These calculated values have been blurred a little, so none is exact.

Approximate r2SCAN meta-GGA | a Σ9(114) grain boundary in Mo with S at interstitial site 1, C at interstitial site 3 and S at the tight substitutional site | energy of segregation per defect | -1.9 eV
The short answer is that the approximate r2SCAN with HSE06 band edges Schottky barrier Φ_p for a film of Rh₂P on H-terminated diamond(111) (remark: this method failed its lab check) is 0.72 eV.
Approximate HSE06 hybrid DFT predicts the binding energy (neutral defects, positive if bound) for a copper–oxygen divacancy in cuprite red copper oxide (remark: the host may rearrange around v_Cu(0)) to be -0.20 eV.
The conduction band offset (Al₀.₁₂₅Ga₀.₈₇₅As₀.₈₇₅Sb₀.₁₂₅ relative to GaAs₀.₈₁₂₅Sb₀.₁₈₇₅) that approximate HSE06 + SOC assigns to the GaAs₁₋ₓSbₓ (x = 0.1875)/Al₀.₁₂₅Ga₀.₈₇₅As₀.₈₇₅Sb₀.₁₂₅ heterojunction, (001) orientation, at the in-plane lattice constant of In₀.₁₂₅Al₀.₈₇₅As is -0.18 eV.
If approximate r2SCAN+rVV10 with HSE06 band edges is used for the Bi₂Se₃O₁₀(100)/ZnAs₂(100) interface, the resulting conduction band offset (Bi₂Se₃O₁₀ relative to ZnAs₂) is -0.3 eV.
The table lists the approximate HSE06 hybrid DFT binding energy (Va_Ca′ + Va_Ca× → (Va_Ca-Va_Ca)′, positive if bound) for a vacancy of Ca next to a vacancy of Ca in CaF2 (Fm-3m) (remark: the host may rearrange around v_Ca–v_Ca(-1); the host may rearrange around v_Ca(0)) as about 1.55 eV.
With exchange and correlation described by approximate r2SCAN (Ansatz, on a learned potential's structure, grain ang: 14, mesh ang: 24), the energy of segregation per defect for a Σ3(112) W grain boundary co-doped with H at interstitial position 3 and Si on the small-volume W site is about -0.28 eV.
Modelling Si on Al's site next to Si on Al's site in wurtzite AlN (P63mc) with approximate HSE06 hybrid DFT, one finds that the metastable transition level ε(2+/1+) measured from the VBM is about 5.00 eV.
The approximate r2SCAN (VASP, unrelaxed, spin orbit: False) functional places the dopant segregation energy referenced to the bulk for Sn_Ge at the a-Ni₀.₅₀(Si,Ge)0.50/Si₀.₅Ge₀.₅ interface (layer 3, site 4, neighbors: 4 Si, sample 2) at 0.01 eV.
The approximate r2SCAN meta-GGA number for the energy of segregation per defect of a Σ5(310) grain boundary in Mo with S for its roomy atom, in a 3-fold cell is about -1.85 eV.
In the approximate r2SCAN meta-GGA description of Va_Zn-mediated Al_Zn diffusion in zinc-blende ZnS (F4̄3m, 1- charge state), the migration barrier in all three dimensions is about 1.80 eV.
